* Ir-Sn compound IrSn (space group P63/mmc, No. 194), iridium vacancy hopping, path: the easiest: ML-r2SCAN on a learned potential's paths activation energy for migration 2.32 eV
* Tm-Mg-In compound TmMg2In (space group Fm-3m, No. 225): ML-r2SCAN electron-phonon resistivity at 300 K 13.8 μΩ-cm
* SrBi2O4 (100) [C2/m]/AlWO4 (20-1) [C2/m] heterojunction: ML-r2SCAN+rVV10 with HSE06 band edges valence band lineup (SrBi2O4 measured from AlWO4) 1.03 eV
* thorium(IV) nitride (space group I-43d, No. 220), v_N^0 center, in the nitrogen-rich limit: ML-r2SCAN E_form 3.45 eV